Neural-network predictions for real and hypothetical materials

1. NiTeO4 (C2/m), for T = 300 K: ML-r2SCAN+U lattice thermal diffusivity 10.9 mm²/s
2. ZnGeOSe2 (P212121), at 300 K: ML-r2SCAN lattice thermal diffusivity 1.62 mm²/s